{"formula": "orthorhombic Mg₂ZnSe₂S", "sg": "Cmc2₁", "case": "substitutional vanadium impurity at the magnesium site", "xc": "ML-r2SCAN with HSE06 band edges", "remark": "further charges may be stable", "(0/1−) defect level above the top of the valence band [eV]": 3.69}
{"formula": "Ir (001)/SnO2-terminated BaSnO₃ (001)", "xc": "ML-r2SCAN+rVV10 with HSE06 band edges", "Schottky barrier height for electrons [eV]": 0.39}
{"formula": "orthorhombic Mn₄H₁₀Br₂O₂", "sg": "Pnma", "xc": "ML-HSE06 hybrid DFT", "predicted energy gap [eV]": 4.28}
{"formula": "triclinic CdIn₆SnP₈", "sg": "P-1", "xc": "ML-r2SCAN+rVV10", "electron effective mass [m_0]": 0.087}
{"formula": "tetragonal BaHf₁₂In₇Co₁₅", "sg": "I4/mmm", "xc": "ML-r2SCAN meta-GGA", "Drude plasma energy ħΩ_p [eV]": 2.24}
{"formula": "CoNiPd2As2", "sg": "Ibam", "xc": "ML-r2SCAN meta-GGA", "formation energy per atom [eV atom⁻¹]": -0.29}
{"formula": "monoclinic monocalcium ferrite (CaFe₂O₄)", "sg": "P2₁/c", "case": "(100) surface, from the bulk band edges", "xc": "ML-r2SCAN meta-GGA", "ionization energy [eV]": 5.68}
{"formula": "tugtupite (Na₄BeAlSi₄O₁₂Cl)", "xc": "ML-r2SCAN meta-GGA", "hole effective mass m_p* [m_0]": 18.6}
{"formula": "a-Se₇₃As₁₈K₉", "xc": "ML-r2SCAN+rVV10", "remark": "a learned potential made the glass", "Young's modulus E [GPa]": 13.8}
{"formula": "amorphous Al46Cl30Ca20B4 oxide", "xc": "ML-r2SCAN+rVV10", "remark": "a learned potential made the glass", "volumetric mass density [g/cc]": 3.02}
{"formula": "cubic ordered GaSb₀.₁₂₅As₀.₈₇₅", "sg": "F-43m", "case": "substitutional vanadium impurity at the gallium site", "xc": "ML-DD-RSH-CAM", "remark": "further charges may be stable", "(0/1−) defect level above the top of the valence band [eV]": 0.91}
{"formula": "orthorhombic K₂AuSb", "sg": "Cmcm", "case": "substitutional samarium impurity at the potassium site (Sm_K), in the growth regime where the defect forms most readily", "xc": "ML-r2SCAN with HSE06 band edges", "remark": "further charges may be stable", "defect formation energy E^f for a mid-gap Fermi level [eV]": 1.01}
{"formula": "SmCoC2", "sg": "Amm2", "xc": "ML-r2SCAN meta-GGA", "remark": "4f levels left out", "predicted energy gap [eV]": 0.00}
{"formula": "orthorhombic AuBO₃", "sg": "Pnma", "xc": "ML-r2SCAN meta-GGA", "hole effective mass m_p* [m_0]": 2.24}
{"formula": "Al (111)/Ta₂Si (101)", "xc": "ML-r2SCAN+rVV10", "remark": "this method failed a lab check", "work of separation [J/m^2]": 3.32}
{"formula": "monoclinic ZnRuBr₆", "sg": "C2/m", "xc": "ML-r2SCAN+rVV10", "electron effective mass [m_0]": 6.0}